compound; space group; system; method; remark; result
bilayer of VSe2Br2; -; -; ML-r2SCAN+rVV10; this method failed a lab check; reversible work of separation per unit interface area 0.229 J/m^2
rhombohedral KFrGa2Br4; R3m, rhombohedral; -; ML-r2SCAN+rVV10; -; hole effective mass mp* 1.61 m_0
tetragonal Ba2Cu2ZnO2S2; I4/mmm, tetragonal; neutral copper vacancy, copper chemical potential at its upper limit; ML-r2SCAN; -; ΔEf -0.14 eV
amorphous Al38Sb36Hf26 oxynitride with 50% N; -; -; ML-r2SCAN+rVV10; a learned potential made the glass; energy of formation from the elements -1.89 eV per atom
Si0.34Al0.26Sr0.22Y0.18O1.56 glass; -; -; ML-HSE06; a learned potential made the glass; estimated electronic band gap taking tail states into account 5.43 eV
Sc5Ge2; C2/c; (111) surface; ML-RPBE; -; ΔE_N (RPBE) -2.89 eV
monoclinic Zr4NiPd; C2/c, monoclinic; -; ML-r2SCAN; -; estimated VBM–CBM gap 0.00 eV
Pnma SrCaSn(100) on P-3m1 Ge2Sb2Te5(0001); -; -; ML-r2SCAN+rVV10; this method failed a lab check; work of separation (WoS) 0.75 J/m^2
Y5Os4Si14; P21/c; (001) surface; ML-r2SCAN; -; E_surf 1.57 J/m^2
tetragonal Hf4NiGa; P4/mcc, tetragonal; (102) face; ML-r2SCAN; -; work function Φ 3.85 eV
orthorhombic Y3BiTe2; Immm, orthorhombic; (011) face; ML-r2SCAN+rVV10; -; E_surf 0.88 J/m^2
KNaTl2S4; P4/mcc; -; ML-HSE06; -; estimated VBM–CBM gap 1.82 eV
hexagonal Ti3Ni2Al3; P-62m, hexagonal; -; ML-r2SCAN; -; Drude plasma energy ħΩ_p 2.99 eV
orthorhombic GaAsO4; Cmmm, orthorhombic; -; ML-r2SCAN; -; high-frequency dielectric constant ε∞ (r2SCAN) 4.15
Mn2Au(001) on RuSi(100); -; -; ML-r2SCAN+rVV10 with HSE06 band edges; this method failed a lab check; electron injection barrier 0.40 eV
Pm-3m NdCd(110) on Fm-3m Cs2PtCl6(110); -; -; ML-r2SCAN+rVV10; this method failed a lab check; work of separation (WoS) 1.62 J/m^2
tetragonal La12Mn9AlCo6Pt21; I4/mmm, tetragonal; -; ML-r2SCAN; -; Drude plasma energy ħΩ_p 2.10 eV
rhombohedral Li8PbO6; R-3, rhombohedral; interstitial hydrogen, defect formation energy minimized over growth conditions; ML-r2SCAN with HSE06 band edges; further charges may be stable; defect formation energy E^f for a mid-gap Fermi level 0.67 eV
SrTiO3/Y0.5Bi0.5GaO3 on LaAl0.25Sc0.75O3(001); -; -; an ML model of a dielectric-dependent hybrid + spin-orbit coupling; this method failed a lab check; conduction band offset (Y0.5Bi0.5GaO3 relative to SrTiO3) 1.38 eV
rhombohedral Ta4Ru; R-3m, rhombohedral; (10-10) face; ML-r2SCAN; -; work function Φ 4.02 eV
amorphous Co72Nb10Al12P6; -; -; ML-r2SCAN; "a learned potential made the glass; the modulus is about 15% above a fully relaxed glass's"; E 159 GPa
triclinic ThTi14Cu7Pd14; P-1, triclinic; -; ML-r2SCAN; -; bulk modulus 154 GPa
hexagonal ZnS(10-10) [4H polytype]/SiB3(110) interface; -; -; ML-r2SCAN+rVV10 with HSE06 band edges; -; valence band offset (ZnS relative to SiB3) -0.93 eV
amorphous Sb88Ca12 oxide; -; -; ML-r2SCAN; a learned potential made the glass; static k value 14.4